InTa3Mg2 (space group Pbcm) by ML-r2SCAN meta-GGA -> mean interband ε2 from 800 to 2500 nm 37
CsBe2H5 (space group P4_132) by ML-r2SCAN shifted to the HSE06 gap -> efficiency of an ideal solar cell 0.5 μm thick by direct absorption 0 %